Values estimated by a neural network for known or invented materials (not first-principles results).

We ran ML-r²SCAN+rVV10 on Pb₃SrS₄ [Cmmm] and found that its hole effective mass mh* is 0.20 m_e.